# ML estimates for materials that may not exist (not simulated directly)

[ML-r2SCAN+rVV10 with HSE06 band edges] orthorhombic PtSi(100) on a monoclinic HfS₃(001) substrate (remark: this method failed a lab check): electron barrier = 0.25 eV